Neutral V_Ti in ZrTi4Ni [P4/mmm, No. 123] (Ti-rich) was studied in ML-r²SCAN, where its E_form equals 1.99 eV.

Neutral V_O in LiMgHfNbO6 [R3, No. 146] (O-rich) was studied in ML-r²SCAN, where its E_form equals 6.65 eV.

Within ML-r²SCAN, neutral V_Si in MnSiS [P4/nmm, No. 129] (Si-rich) is found to have an E_form of 0.94 eV.

Within ML-r²SCAN, neutral V_O in Li2MgTiO4 [I-4m2, No. 119] (O-rich) is found to have an E_form of 5.84 eV.

Within ML-r2SCAN+rVV10, neutral V_Se in SnAsSe4 [C2/m, No. 12] (Se-rich) is found to have an E_form of 0.53 eV.

Neutral V_Cu in CuNiO2 [C2/m, No. 12] (Cu-rich) was studied in ML-r2SCAN+U, where its E_form equals 1.82 eV.

Neutral V_Ga in LaRhGa3 [Cmcm, No. 63] (Ga-rich) was studied in ML-r²SCAN, where its E_form equals 1.79 eV.

Neutral V_Bi in ordered Bi2Se0.75Te2.25 [P-1, No. 2] (Bi-rich) was studied in ML-r2SCAN+rVV10, where its E_form equals 1.67 eV.

Neutral V_S in C11H11BrN2O2S [P-1, No. 2] (S-rich) was studied in ML-r2SCAN+rVV10, where its E_form equals 0.90 eV.

Neutral Vac_O in VP2O7 [Pbca, No. 61] (O-rich) was studied in ML-r2SCAN+U, where its E_form equals 3.17 eV.

Neutral V_Ni in Mg2Ni2AlRuO8 [Cmm2, No. 35] (Ni-rich) was studied in ML-r2SCAN+U, where its E_form equals 3.87 eV.

Neutral V_S in Cd2ZnGeS4 [I-42m, No. 121] (S-rich) was studied in ML-r2SCAN+rVV10, where its E_form equals 2.46 eV.